Note: every value here is a machine-learned estimate of the named method's result; none was calculated or measured. Some random noise has been added.

The surrogate HSE06 number for the trap binding energy (last interstitial only, all species neutral, positive if trapped) of the vacancy-centred P2V cluster in Ge (Fd-3m) with interstitial Ni attached is 3.25 eV.
For a pair of adjacent defects in SiGe comprising the Y-on-Ge substitution and Cr substituting for Ge (remark: all defects neutral), the surrogate HSE06 pair binding energy is 1.16 eV.
The surrogate HSE06 number for the binding energy of the added interstitial of germanium containing interstitial Ta attached to a single Mg4V defect (remark: all defects neutral) is 2.8 eV.
Density functional theory with surrogate HSE06 puts the pair dissociation energy (energy needed to split the neutral pair into isolated neutral defects) for Bi on the Si sublattice and Cl on the Si sublattice on neighbouring sites in Si (Fd-3m) at about 1.3 eV.
